Machine-learning estimates, not calculations

At the surrogate r2SCAN level, diffusing Sn interstitials with charge +2 in ZnTe in F-43m (zinc-blende) shows an energy barrier for diffusion (excluding formation) of 1.03 eV. According to surrogate r2SCAN, the +3 state of Cl_As with a neighbouring V_As in zinc-blende GaAs has a migration enthalpy of 2.43 eV.